# Values estimated by a neural network (not calculations)

Task: estimate the ML-DFT (r2SCAN) result for In2AsP(001) with a Nb5Si3 overlayer.
Answer: interfacial energy 0.68 J/m2

Task: estimate the ML-DFT (r2SCAN) result for InP(110) with a HfNi2Ga overlayer.
Answer: interfacial energy 0.34 J/m2

Task: estimate the ML-DFT (r2SCAN) result for BeTe(110) with a Cd overlayer.
Answer: interfacial energy 0.26 J/m2

Q: What does ML-DFT (r2SCAN) give for CdTe(001) with a Rh2P overlayer?
A: The interfacial energy is 1.04 J/m2.

Q: What does ML-DFT (r2SCAN) give for Zn on β-Ga2O3(100)?
A: The interfacial energy is 0.92 J/m2.

Task: estimate the ML-DFT (r2SCAN) result for AlGaN2(10-10) with a NiSi2 overlayer.
Answer: interfacial energy 1.43 J/m2

Q: What does ML-DFT (r2SCAN) give for CdTe(110) with a Zr2Pd overlayer?
A: The interfacial energy is 0.24 J/m2.

Q: What does ML-DFT (r2SCAN) give for O-terminated diamond(100) with an Ag3In overlayer?
A: The interfacial energy is -1.60 J/m2.

Task: estimate the ML-DFT (r2SCAN) result for Ag3Sn on O-terminated diamond(001).
Answer: interfacial energy -1.32 J/m2

Task: estimate the ML-DFT (r2SCAN) result for Hf2Ga3 on Si(001).
Answer: interfacial energy 0.85 J/m2

Task: estimate the ML-DFT (r2SCAN) result for Si(111) with a RhO2 overlayer, with Se segregated at the interface.
Answer: interfacial energy -5.89 J/m2

Task: estimate the ML-DFT (r2SCAN) result for V3B2 on CdSe(0001).
Answer: interfacial energy 1.19 J/m2

Q: What does ML-DFT (r2SCAN) give for 4H-SiC(0001) with an IrSi overlayer?
A: The interfacial energy is 1.61 J/m2.

Task: estimate the ML-DFT (r2SCAN) result for GaSb(110) with a TiAl3 overlayer.
Answer: interfacial energy 1.13 J/m2

Task: estimate the ML-DFT (r2SCAN) result for YIr on ZnO(10-10).
Answer: interfacial energy -2.43 J/m2

Q: What does ML-DFT (r2SCAN) give for AlGaN2(000-1) with a VAu2 overlayer?
A: The interfacial energy is 1.47 J/m2.

Task: estimate the ML-DFT (r2SCAN) result for GaAs(110) with a Mo2N overlayer.
Answer: interfacial energy 1.32 J/m2

Q: What does ML-DFT (r2SCAN) give for Ge(110) with an Ir2P overlayer?
A: The interfacial energy is 0.62 J/m2.

Task: estimate the ML-DFT (r2SCAN) result for Tl on α-Ga2O3(11-20).
Answer: interfacial energy 1.18 J/m2

Q: What does ML-DFT (r2SCAN) give for ZnO(000-1) with a V2C overlayer?
A: The interfacial energy is -1.32 J/m2.

Task: estimate the ML-DFT (r2SCAN) result for CdZnTe2(001) with a CoSn2 overlayer.
Answer: interfacial energy 0.52 J/m2

Q: What does ML-DFT (r2SCAN) give for CdSe(000-1) with a Ti5Sn3 overlayer?
A: The interfacial energy is -0.35 J/m2.

Task: estimate the ML-DFT (r2SCAN) result for Ge(110) with a ScIr2 overlayer.
Answer: interfacial energy 0.21 J/m2

Q: What does ML-DFT (r2SCAN) give for Cd2SeTe(001) with a LaPd5 overlayer?
A: The interfacial energy is -0.28 J/m2.

Q: What does ML-DFT (r2SCAN) give for Ge(100) with an YRh overlayer?
A: The interfacial energy is -0.16 J/m2.

Q: What does ML-DFT (r2SCAN) give for AlSb(001) with an YB2 overlayer?
A: The interfacial energy is 0.74 J/m2.

Task: estimate the ML-DFT (r2SCAN) result for ZrSi2 on AlGaN2(10-10).
Answer: interfacial energy 0.87 J/m2

Q: What does ML-DFT (r2SCAN) give for PdSi on CdTe(001)?
A: The interfacial energy is 0.68 J/m2.

Task: estimate the ML-DFT (r2SCAN) result for GaSb(100) with an YAg overlayer.
Answer: interfacial energy -1.00 J/m2

Q: What does ML-DFT (r2SCAN) give for GaN(0001) with a C49-TiSi2 overlayer?
A: The interfacial energy is 0.74 J/m2.

Q: What does ML-DFT (r2SCAN) give for AlGaAs2(001) with a CuAl2 overlayer?
A: The interfacial energy is 0.88 J/m2.

Q: What does ML-DFT (r2SCAN) give for β-Ga2O3(001) with a NbNi3 overlayer?
A: The interfacial energy is 1.27 J/m2.